Approximate values from a learned model for possibly hypothetical materials.

[ML-r²SCAN] Nb (Im-3m), dilute Mn solute: enthalpy of solution from the pure element = 0.2 eV